Caption: the manganese copper tin telluride MnCu2SnTe4 unit cell. ML-estimated mean atomic volume: 28.4 Å^3.
P21/c NPH9W6I3 — ML-estimated average volume per atom: 15.81 Å³
RT ML-estimated atomic volume of K3Mo2HGeO13 (space group Pca21, orthorhombic): 14.94 Å³
Figure 3. Structure of LaBi2BrO4, whose ML-estimated average atomic volume is 18.41 Å³.
-- ML-estimated volume per atom of Ba6Ca2Ru3SbO18 is 13.85 Å^3
Q: What is the ML-estimated average volume per atom of the thulium platinum germanide TmPtGe?
A: 18.53 Å³.